Estimated by a model fitted to DFT

Calculations on a V_Hf vacancy beside a Cd_Hf substitution in monoclinic HfO2 (P21/c) with ML-predicted HSE06 (remark: shallow levels aren't counted) yield a E(-3/-4) − E_VBM of 2.42 eV.